Machine-learning estimates for possibly hypothetical materials:

ML-r2SCAN gives Cr4SnGeTe8 (space group Cm, #8) a Poisson ratio of 0.283.